# Properties predicted by machine learning for materials that may not exist (not calculations)

* Ta3TiN6(111) surface [No. 206]: ML-r2SCAN meta-GGA surface energy 1.15 J/m²
* CoHfAs(101) surface [No. 62]: ML-r2SCAN meta-GGA surface energy 1.81 J/m²
* AlMnSi2(211) surface [No. 136]: ML-r2SCAN meta-GGA surface energy 1.59 J/m²
* RhLa3Te4(11-20) surface [No. 160]: ML-r2SCAN+rVV10 surface energy 0.76 J/m²
* K2Cu2ZrS4 [C2/m], (40-1) surface: ML-r2SCAN meta-GGA surface energy 0.36 J/m²
* Cr3TaTh4B16(010) surface [No. 55]: ML-r2SCAN meta-GGA surface energy 2.65 J/m²
* Ni5Ti(311) surface [No. 216]: ML-r2SCAN meta-GGA surface energy 2.49 J/m²
* Sr2Bi2ZnHf3O12 [P21], (001) surface: ML-r2SCAN meta-GGA surface energy 0.98 J/m²